ML-r2SCAN+rVV10 predicts that the CoAl(110)/ζ-Fe2N-structured W₂C(111) interface (remark: this method failed a lab check) has an interfacial work of separation of 3.40 J/m².
ML-r2SCAN+rVV10 gives the Ru(0001)/Mo-terminated tungsten carbide-structured MoC(0001) interface (remark: this method failed a lab check) an interfacial work of separation of 5.63 J/m².
ML-r2SCAN+rVV10 predicts that the Al₃Sc(111)/O-terminated delafossite-structured PdCoO₂(0001) interface (remark: this method failed a lab check) has an interfacial work of separation of 4.22 J/m².
ML-r2SCAN+rVV10 predicts that the CoAl(110)/rock salt-structured ScN(001) interface (remark: this method failed a lab check) has an interfacial work of separation of 1.58 J/m².
ML-r2SCAN+rVV10 gives W(110) on ZrO2(001) (tetragonal zirconia structure) (remark: this method failed a lab check) an interfacial work of separation of 2.17 J/m².
ML-r2SCAN+rVV10 gives the Cd(0001)/Si-terminated caesium chloride-structured RuSi(111) interface (remark: this method failed a lab check) an interfacial work of separation of 1.64 J/m².
ML-r2SCAN+rVV10 gives the Mo(110)/Pt-terminated delafossite-structured PtCoO₂(0001) interface (remark: this method failed a lab check) an interfacial work of separation of 6.32 J/m².
ML-r2SCAN+rVV10 gives the La(111)/N-terminated TaN(0001) (tungsten carbide type) interface (remark: this method failed a lab check) an interfacial work of separation of 4.63 J/m².
ML-r2SCAN+rVV10 gives the Ga(010)/Si₃N₄(0001) (α-silicon nitride type) interface (remark: this method failed a lab check) an interfacial work of separation of 1.54 J/m².
ML-r2SCAN+rVV10 predicts that Ca(001) on YTaO4(−111) (M′-fergusonite structure) (remark: this method failed a lab check) has an interfacial work of separation of 1.06 J/m².
ML-r2SCAN+rVV10 predicts that the V(110)/wurtzite-structured GaN(101̄0) interface (remark: this method failed a lab check) has an interfacial work of separation of 3.56 J/m².
ML-r2SCAN+rVV10 predicts that the CuPd(110)/MnP-structured IrSi(010) interface (remark: this method failed a lab check) has an interfacial work of separation of 3.73 J/m².